Values estimated by a neural network

According to ML-HSE06, Cd on Cs's site in Cs2Cd2Te3 in P212121 (remark: further charges may be stable) has a transition level below conduction band (+1/0) of 0.90 eV.
At the ML-r2SCAN with HSE06 band edges level, As on Ba's site in BaSnAs2 in I-42d (remark: further charges may be stable) shows a transition level below conduction band (+1/0) of 0.57 eV.
According to ML-DD-RSH-CAM, La incorporated on the Ca sublattice in CaCuScTe2Se in Cmcm, orthorhombic (remark: further charges may be stable) has a transition level below conduction band (+1/0) of 0.01 eV.
According to ML-DD-RSH-CAM, a Sb-on-Se antisite defect in Ag3SbSe4 in Pmn21, orthorhombic (remark: further charges may be stable) has a transition level below conduction band (+1/0) of 0.63 eV.
At the ML-HSE06 level, B on Ga's site in GaN in P63mc (remark: further charges may be stable) shows a transition level below conduction band (+1/0) of 3.15 eV.
According to ML-HSE06, C incorporated on the O sublattice in Cs3Rb9H4Se8O32 in C2/c, monoclinic (remark: further charges may be stable) has a transition level below conduction band (+1/0) of 2.56 eV.
At the ML-HSE06 level, W incorporated on the Nb sublattice in Be4Nb2O9 in P-3c1, trigonal (remark: further charges may be stable) shows a transition level below conduction band (+1/0) of 1.18 eV.
According to ML-r2SCAN with HSE06 band edges, interstitial O in Na8Ta2O9 in P-1, triclinic (remark: further charges may be stable) has a transition level below conduction band (+1/0) of 3.96 eV.
According to ML-r2SCAN with HSE06 band edges, a Pd vacancy in Sn6Te4Pd15S40 in Pbam, orthorhombic (remark: further charges may be stable) has a transition level below conduction band (+1/0) of 0.82 eV.
According to ML-HSE06, Si on B's site in YBO2Se in Cmc21 (remark: further charges may be stable) has a transition level below conduction band (+1/0) of 1.82 eV.
At the ML-r2SCAN with HSE06 band edges level, Zr incorporated on the Sb sublattice in Sb2(SO4)3 in P21/c, monoclinic (remark: further charges may be stable) shows a transition level below conduction band (+1/0) of 1.49 eV.
At the ML-DD-RSH-CAM level, interstitial S in SrPt2S3 in P41212, tetragonal (remark: further charges may be stable) shows a transition level below conduction band (+1/0) of 2.13 eV.
At the ML-r2SCAN+rVV10 with HSE06 band edges level, F incorporated on the Te sublattice in Tl4SrTe3 in I4/mcm, tetragonal (remark: further charges may be stable) shows a transition level below conduction band (+1/0) of 0.00 eV.
At the ML-r2SCAN+rVV10 with HSE06 band edges level, Si on In's site in In4As3P in P-43m (remark: further charges may be stable) shows a transition level below conduction band (+1/0) of 0.00 eV.
According to ML-r2SCAN with HSE06 band edges, Mo incorporated on the vanadium sublattice in columbite-type CdV2O6 (remark: further charges may be stable) has a transition level below conduction band (+1/0) of 0.98 eV.
According to ML-DD-RSH-CAM, an O vacancy in BaLi2O2 in I41/amd, tetragonal (remark: further charges may be stable) has a transition level below conduction band (+1/0) of 1.64 eV.
At the ML-r2SCAN with HSE06 band edges level, an As-on-Sn antisite defect in BeSnAs2 in I-42d, tetragonal (remark: further charges may be stable) shows a transition level below conduction band (+1/0) of 0.69 eV.
According to ML-HSE06, Zn incorporated on the Cu sublattice in YCuSe2 in C2/m, monoclinic (remark: further charges may be stable) has a transition level below conduction band (+1/0) of 0.15 eV.
At the ML-r2SCAN with HSE06 band edges level, vanadium incorporated on the Li sublattice in Li4UO5 in I4/m, tetragonal (remark: further charges may be stable) shows a transition level below conduction band (+1/0) of 0.90 eV.
At the ML-r2SCAN+rVV10 with HSE06 band edges level, Gd on Ag's site in TlAgTe in Pnma (remark: further charges may be stable; 4f levels left out) shows a transition level below conduction band (+1/0) of 0.02 eV.
According to ML-DD-RSH-CAM, an interstitial H atom in MgCd2N2 in P-3m1, trigonal (remark: further charges may be stable) has a transition level below conduction band (+1/0) of 0.00 eV.
At the ML-r2SCAN with HSE06 band edges level, Y incorporated on the Ca sublattice in SrCa4O5 in C2/m, monoclinic (remark: further charges may be stable) shows a transition level below conduction band (+1/0) of 0.01 eV.
At the ML-r2SCAN with HSE06 band edges level, Cl incorporated on the S sublattice in K3VO3S in P21/m, monoclinic (remark: further charges may be stable) shows a transition level below conduction band (+1/0) of 1.50 eV.
At the ML-HSE06 level, F incorporated on the S sublattice in La2SnS5 in Pbam, orthorhombic (remark: further charges may be stable) shows a transition level below conduction band (+1/0) of 0.00 eV.